Surrogate-model predictions

According to ML-r2SCAN+rVV10, Ta (100) grown on SnTe (110) (remark: this method failed a lab check: work of separation) has an ideal work of separation of 2.32 J m-2. According to ML-r2SCAN+rVV10, I4/mmm HfH2(101) on I4/mmm Y2BiO2(101) has an ideal work of separation of 1.27 J m-2. At the ML-r2SCAN+rVV10 level, Os(0001) on NbB(010) (CrB structure) (remark: this method has passed no lab check, and failed one on pairs that react) shows an ideal work of separation of 5.34 J m-2. At the ML-r2SCAN+rVV10 level, Au (001) in contact with orthorhombic perovskite-structured SrSnO<sub>3</sub> (001) (remark: this method failed a lab check: a work of adhesion's change between two substrates) shows an ideal work of separation of 1.24 J m-2. According to ML-r2SCAN+rVV10, NbIr (110) grown on Sm<sub>2</sub>O<sub>2</sub>S (0001) (remark: this method failed a lab check: work of separation) has an ideal work of separation of 2.17 J m-2. At the ML-r2SCAN+rVV10 level, Pnma PrScO3(100) on F-43m ZnSe(110) shows an ideal work of separation of 1.17 J m-2. According to ML-r2SCAN+rVV10, ScRh<sub>3</sub> (110) grown on YRh<sub>2</sub> (110) has an ideal work of separation of 4.6 J m-2. According to ML-r2SCAN+rVV10, NbC (100) grown on K<sub>2</sub>HgO<sub>2</sub> (001) (remark: this method failed a lab check: work of separation) has an ideal work of separation of 0.45 J m-2. According to ML-r2SCAN+rVV10, LaRh<sub>2</sub> (111) grown on GaPO<sub>4</sub> (10-10) (remark: this method failed a lab check: work of separation) has an ideal work of separation of 1.64 J m-2. At the ML-r2SCAN+rVV10 level, Y (0001) in contact with Co2Si-structured Ni<sub>2</sub>Si (210) (remark: this method has passed no lab check, and failed one on pairs that react) shows an ideal work of separation of 3.53 J m-2. At the ML-r2SCAN+rVV10 level, Ti (0001) grown on Li (111) shows an ideal work of separation of 1.9 J m-2. According to ML-r2SCAN+rVV10, YF<sub>3</sub> (010) grown on CaCl<sub>2</sub> (100) has an ideal work of separation of 0.56 J m-2.